Properties predicted by machine learning for real and hypothetical materials (not first-principles results):

## BaZnBe2O4 (No. 190)
ML-G0W0 with spin-orbit coupling results
predicted band gap: 5.48 eV

## Ba3Sr2Ca10As10 (No. 182)
ML-HSE06 results
predicted band gap: 1.64 eV